Estimated by a model fitted to DFT

We ran ML-estimated r2SCAN on the Ta interstitial carrying total charge -1 in SiGe (ordered zinc-blende) and found that its activation energy for migration is 2.03 eV.
When Au interstitial [0] in Si2N2O (orthorhombic) is calculated with surrogate HSE06, the energy barrier for diffusion (excluding formation) is 0.54 eV.
When the interstitial Se atom [-2] in BeO (wurtzite) is calculated with ML-r2SCAN, the hopping barrier for long-range diffusion is 2.28 eV.
When the +2 state of mobile interstitial Mo in GeO2 (rutile) is calculated with estimated r2SCAN, the migration barrier is 1.47 eV.
We ran ML-estimated r2SCAN on Co migration by the vacancy mechanism in SiC (P63mc) (4H, on Si's site, paired with a vacancy of Si, charge +1) and found that its migration energy is 5.08 eV.
We ran surrogate HSE06 on I_P with a neighbouring V_P [+3] in GaP (F-43m) (zinc-blende) and found that its migration barrier is 2.89 eV.
We ran ML-estimated r2SCAN on mobile interstitial Y [+1] in CdTe (zinc-blende) and found that its rate-limiting migration barrier is 0.91 eV.
When interstitial Ag [+2] in C (Fd-3m) (diamond-cubic) is calculated with ML-HSE06, the diffusion barrier is 1.69 eV.